Machine-learning estimates, not calculations

4H-SiC, substitutional Cr on the Si sublattice paired with the Si vacancy
functional: estimated HSE06
neutral binding energy: 0.53 eV